The ML-estimated thermal conductivity of Ru$_{2}$MnCa$_{3}$O$_{9}$ (P6$_{3}$/mmc, hexagonal) has a value of 2.72 W/(m K).
The ML-estimated thermal conductivity of AgCdNdP$_{2}$ has a value of 1.31 W/(m K).
The ML-estimated thermal conductivity of Co$_{2}$MnSn$_{0.53}$Sb$_{0.47}$ (Fm-3m, cubic) has a value of 20.9 W/(m K).
The ML-estimated thermal conductivity of Al1.0848PrSi0.88Rh0.0452 has a value of 2.92 W/(m K).
The ML-estimated thermal conductivity of Co$_{2}$Ta$_{2}$EuLi$_{2}$O$_{10}$ has a value of 5.1 W/(m K).